These calculated values have been blurred a little, so none is exact.

The entry for F on O's site next to Zr on Sc's site in cubic Sc2O3 (Ia-3) records the approximate DFT-r2SCAN lowest energy found relative to the nearest-neighbour configuration for defects 4.17 Å apart in charge state +2 as -0.34 eV.
At the approximate DFT-HSE06 level, the metastable E_c − ε(0/+) for N incorporated on the O sublattice in wurtzite ZnO (P6₃mc, no. 186) is about 2.32 eV.
Evaluating the ΔE_seg (In₀.₂₅Ga₀.₇₅As bulk → interface) for B substituting for Ga or In at the In₀.₂₅Ga₀.₇₅As/GaAs(001) interface (at a coverage of 1.56 × 10¹⁴ atoms cm⁻²) with approximate DFT-r2SCAN gives about -0.01 eV.
The approximate HSE06 + spin-orbit coupling functional places the valence band step from Zn₀.₁₈₇₅Cd₀.₈₁₂₅S₀.₄₃₇₅Te₀.₅₆₂₅ to Hg₀.₁₂₅Zn₀.₈₇₅Te for a Hg₀.₁₂₅Zn₀.₈₇₅Te/Zn₀.₁₈₇₅Cd₀.₈₁₂₅S₀.₄₃₇₅Te₀.₅₆₂₅ heterostructure on GaSb(001) at about 0.20 eV.
Turning to substitutional B on Si site 4 of plane 3, with 4 Si nearest neighbors, in sample 14 of an amorphous Ti₀.₅₀Si₀.₅₀ contact to Si, the approximate r2SCAN (VASP, unrelaxed, cells: 4, k points: 2) shift in the Schottky barrier for electrons amounts to 0.44 eV.
Approximate DFT-r2SCAN ε(+/2+) − E_v for an In monovacancy neighboring Mg incorporated on the In sublattice in cubic In₂O₃ (remark: Mg_In–v_In(+2) can rearrange into a lower defect; the host may rearrange around Mg_In–v_In(+2); the host may rearrange around Mg_In–v_In(+1)): about 0.2 eV.
The separation work that approximate r2SCAN+rVV10 assigns to the ScPt₃(111)/Sb₂Te(0001) interface is about 1.5 J/m^2.
Next is Ptᵢ migration in 3C-SiC (2+ charge state), where approximate DFT-HSE06 puts the ΔE_m for 3D migration at 1.8 eV.
Result for Se incorporated on the P sublattice neighboring Mg incorporated on the In sublattice in zinc-blende InP (F4̄3m, no. 216), approximate DFT-r2SCAN level, lowest energy found relative to the nearest-neighbour configuration for defects 4.9 Å apart in charge state 0: about 0.13 eV.
With the approximate DFT-HSE06 functional, the ε(3-/2-) − E_v for Si incorporated on the Hf sublattice neighboring Sc incorporated on the Hf sublattice in polar orthorhombic HfO₂ (Pca2₁, no. 29) works out to 5.57 eV.
